Estimates, from a fitted model

For each compound: ML-estimated forbidden gap [eV]; ML-estimated shear modulus [gigapascals]; ML-estimated highest optical phonon frequency [cm⁻¹]; ML-estimated static dielectric constant ε_s
O₂₅PSb₃Ta₆ = 4.00 71 1089 25.2
Cu₀.₇₃₅Ga₀.₇₀₂₉Rh₀.₀₀₇₁Ge₀.₂₈₅S₂ = 2.14 30.9 417 9.7
KCa4Cr3O9 (Ama2) = 2.60 74 659 12.6
MnNi₂O₄ = 1.85 65 653 10.0
rubidium dibromoiodide = 2.31 4.63 189 6.7
NbO₀.₈₉N₀.₉Li₀.₁ = 1.64 106 801 29.6
Na₃NbSe₄ = 2.40 8.4 299 11.4
K₄Se₁₄Sn₃ = 1.89 9.7 261 10.7
Cd₃Hg₂Ho₂S₄Te₄ = 1.51 17.0 304 15.4
F₈NOSb = 4.95 7.1 1623 3.96
HClO3 = 7.82 7.4 2107 5.0
AsTeTl = 0.47 12.7 212 41.0
Ti2Si2Te8Ir2Rh3 = 0.42 32.6 440 27.7
SiSrTe₄Zn = 1.44 15.1 371 11.8
FeNi₂O₆Sb = 2.14 87 698 13.2
Al₀.₀₃Li₀.₉₇N₃ = 4.79 14.7 2135 7.1
Sb₂Te₀.₈₉Se₂.₁₁ = 0.42 17.5 191 168
rhombohedral Co₃Ba₂S₀.₄₈Te₁.₅₂ (R3̄m) = 0.67 23.1 318 16.8
Zn₀.₅₅Ga₀.₆P₀.₄₅S₀.₄ = 2.13 39.5 394 11.4
RbPbI₁.₄₉Br₁.₅₁ = 2.24 7.1 137 17.7
Na0.639Ni0.071CoO2 (P63/mmc) = 1.21 47.7 682 10.3
Cu₀.₈In₁.₂Se₂.₀₅ = 1.03 20.6 213 12.1
C₂O₂₂Se₆Zr₃ = 4.93 22.6 1262 14.7
BaNa₂O₁₂V₄ = 2.75 22.1 989 8.9
Rb0.03K0.97SbSe2 = 1.46 9.7 223 18.8
monoclinic GeS₃ (P2₁/m) = 2.66 11.0 490 7.5
Cr₃Fe₄O₁₂Sm = 1.45 92 713 22.0
Mg0.97Eu0.03Se (Fm-3m) = 3.90 40.2 225 17.1
FeSb₀.₂As₁.₈ = 0.14 108 347 35.4
Cu₁.₄Fe₁.₆SnSe₄ = 0.89 21.1 251 15.3
LaCr₀.₈Mg₀.₂O₃ = 2.99 96 736 22.4
MnNiS₄Sn = 1.02 32.2 352 17.3